# Surrogate-model predictions for materials that may not exist (not simulated directly)

[ML-HSE] Mg3Ga12As14 in P21, Hf on Mg's site (remark: further charges may be stable): (1+/0) CTL above the VBM = 1.3 eV